Surrogate-model predictions

According to ML-predicted r2SCAN+rVV10, Fm-3m Ag(110) on I4mm BaSrTi2O6(110) [perovskite (100)] (remark: this method failed a lab check: work of separation) has a work of separation of 1.13 J/m².
According to ML-predicted r2SCAN+rVV10, Pm-3m NbRh3(111) on P63/mmc NbSe2(0001) has a work of separation of 2.06 J/m².
At the ML-predicted r2SCAN+rVV10 level, Cu(001) in contact with TiB(210) (remark: this method has passed no lab check, and failed one on pairs that react) shows a work of separation of 3.65 J/m².
According to ML-predicted r2SCAN+rVV10, I-42m Cu2CdSnTe4(001) on Fm-3m SrSe(100) has a work of separation of 0.54 J/m².
According to ML-predicted r2SCAN+rVV10, the P21/m Ir4Si5(10-1)/Pm-3m VTc(111) interface has a work of separation of 4.29 J/m².
At the ML-predicted r2SCAN+rVV10 level, the P-6m2 MoP(10-11)/Pnma GaO2H(100) interface (remark: this method failed a lab check: work of separation) shows a work of separation of 0.92 J/m².
At the ML-predicted r2SCAN+rVV10 level, the Fm-3m CsF(100)/P63mc CdS(10-10) interface shows a work of separation of 0.46 J/m².
At the ML-predicted r2SCAN+rVV10 level, Im-3m W(100) on P6/mmm La10Si8O3(10-10) shows a work of separation of 3.85 J/m².
At the ML-predicted r2SCAN+rVV10 level, the P21/m TaSe3(10-1)/P63mc InN(0001)A interface (remark: this method failed a lab check: work of separation) shows a work of separation of 0.77 J/m².
At the ML-predicted r2SCAN+rVV10 level, I4/mmm WSi2(001) on Fm-3m CaF2(111) (remark: this method failed a lab check: work of separation) shows a work of separation of 0.53 J/m².
According to ML-predicted r2SCAN+rVV10, the I41/amd YSi2(001)/Pnma Sr2Sn(001) interface (remark: this method failed a lab check: work of separation) has a work of separation of 1.18 J/m².
At the ML-predicted r2SCAN+rVV10 level, the Cmcm V2B3(010)/P42/mnm SnO2(110) interface (remark: this method failed a lab check: work of separation) shows a work of separation of 3.13 J/m².
At the ML-predicted r2SCAN+rVV10 level, the Pmmn Cu3Al(001)/Fm-3m Al(111) interface shows a work of separation of 2.75 J/m².
At the ML-predicted r2SCAN+rVV10 level, the Im-3m Nb(110)/P4/mmm MnPt(101) interface shows a work of separation of 4.1 J/m².
At the ML-predicted r2SCAN+rVV10 level, Co(0001) in contact with B-terminated YB2(0001) (remark: this method has passed no lab check, and failed one on pairs that react) shows a work of separation of 5.61 J/m².
According to ML-predicted r2SCAN+rVV10, the R-3m GeSb2Te4(0001)/Fm-3m MgO(100) interface has a work of separation of 0.3 J/m².
According to ML-predicted r2SCAN+rVV10, Fd-3m LaRu2(100) on R-3m NaTmS2(10-14) (remark: this method failed a lab check: work of separation) has a work of separation of 1.65 J/m².
At the ML-predicted r2SCAN+rVV10 level, the P6/mmm SrAg5(0001)/R-3c Ti2O3(0001) interface shows a work of separation of 1.53 J/m².
At the ML-predicted r2SCAN+rVV10 level, the R3m Sb2TeSe2(0001)/Ibam Ba2ZnAs2(010) interface shows a work of separation of 0.52 J/m².
At the ML-predicted r2SCAN+rVV10 level, the P63mc ZnO(10-10)/I4/mmm Na2HgO2(001) interface shows a work of separation of 0.82 J/m².
According to ML-predicted r2SCAN+rVV10, Os(0001) in contact with β-gallia-structured Ga2O3(010) (remark: this method failed a lab check: a work of adhesion's change between two substrates) has a work of separation of 2.17 J/m².
At the ML-predicted r2SCAN+rVV10 level, the Pm-3m TmAu(100)/P213 RhSi(100) interface shows a work of separation of 3.37 J/m².
At the ML-predicted r2SCAN+rVV10 level, P-3m1 Sc2C(01-11) on Pnma Ru2Si(001) shows a work of separation of 3.49 J/m².
According to ML-predicted r2SCAN+rVV10, the Fm-3m CoSi2(110)/P63/mmc MoS2(0001) interface (remark: this method failed a lab check: work of separation) has a work of separation of 0.52 J/m².
According to ML-predicted r2SCAN+rVV10, the Pnnm CrB4(101)/Fd-3m La2Sn2O7(100) interface (remark: this method failed a lab check: work of separation) has a work of separation of 1.68 J/m².
According to ML-predicted r2SCAN+rVV10, the P42/mnm SnO2(100)/P63/mmc GaS(0001) interface has a work of separation of 0.29 J/m².
At the ML-predicted r2SCAN+rVV10 level, the I41/amd CaCrO4(100)/Cmcm CaPtO3(010) interface shows a work of separation of 1.16 J/m².
According to ML-predicted r2SCAN+rVV10, the Pm-3m YbHg(110)/Pnma ScAlO3(001) interface (remark: this method failed a lab check: work of separation) has a work of separation of 1.68 J/m².
According to ML-predicted r2SCAN+rVV10, the I4/mmm Pt2Si(100)/I41/amd Mo2N(001) interface has a work of separation of 2.91 J/m².
According to ML-predicted r2SCAN+rVV10, the R-3m KErS2(10-14)/P4/nmm SrHCl(001) interface has a work of separation of 0.65 J/m².
At the ML-predicted r2SCAN+rVV10 level, Pm-3m TbMg(100) on C2/m NbTe2(20-1) shows a work of separation of 2.2 J/m².
According to ML-predicted r2SCAN+rVV10, the Fm-3m TiC(100)/Fm-3m Ag(100) interface has a work of separation of 1.65 J/m².